Estimated by a model fitted to DFT

estimated HSE run on monoclinic HfO2, La replacing Hf next to a Hf vacancy (La_{Hf}–V_{Hf}) (remark: shallow levels aren't counted) finished: ε(1−/3−) − Ev = 2.14 eV
ML-estimated HSE run on 4H-SiC, B replacing Si next to vanadium replacing C (remark: shallow levels aren't counted) finished: ε(0/1−) − Ev = 2.58 eV